# A fitted model's guesses for real and hypothetical materials

When Ba2SrV2Sb4O18 [C2/m] is calculated with ML-r2SCAN, the electronic part of the relative permittivity (ε_el) is 3.58.
We ran ML-r2SCAN+rVV10 on Li3V2Ag3Te8 [I-43m] (at 300 kelvin) and found that its isotopically pure lattice thermal conductivity is 0.84 W/(m·K).